Estimated by a model fitted to DFT

Ni(001) on MoB(110) (α-MoB structure) | ML-predicted r2SCAN+rVV10 (remark: this method has passed no lab check, and failed one on pairs that react) | work of separation: 4.26 J/m²